Machine-learning estimates (not simulated directly)

Calculations on ordered Hf2.5Ti2.5Si3 (Amm2) with ML-DFT (r2SCAN) yield an elastic constant C66 of 128 GPa.

With ML-DFT (r2SCAN), we obtain for Zr7Ta3Ga3Mo3Rh3 (Pmmn) an elastic constant C66 of 69 GPa.

With ML-DFT (r2SCAN), we obtain for SrSiP2 (I-42d) an elastic constant C66 of 32 GPa.

With ML-DFT (r2SCAN), we obtain for MnFeNiAs2 (Ibam) an elastic constant C66 of 46 GPa.

With ML-DFT (r2SCAN), we obtain for Y2Pd2Sn (P42/mnm) an elastic constant C66 of 40 GPa.

Calculations on Sn2Te (P4/nmm) with ML-r²SCAN+rVV10 yield an elastic constant C66 of 52 GPa.

With ML-r²SCAN+U, we obtain for Ca2MnO3(AsO4) (Cm) an elastic constant C66 of 21 GPa.

With ML-DFT (r2SCAN), we obtain for Sr2Cu(PO4)2 (C2/m) an elastic constant C66 of 27 GPa.

Calculations on Sr2Au2Pb (P4/mbm) with ML-DFT (r2SCAN) yield an elastic constant C66 of 24 GPa.

Calculations on Mg3Zn2Sn15Ir8Rh12 (P4mm) with ML-DFT (r2SCAN) yield an elastic constant C66 of 71 GPa.

With ML-DFT (r2SCAN), we obtain for Ta2AuGa (I4/mmm) an elastic constant C66 of 134 GPa.

Calculations on Sr2CdZrSe5 (Cmc21) with ML-DFT (r2SCAN) yield an elastic constant C66 of 29 GPa.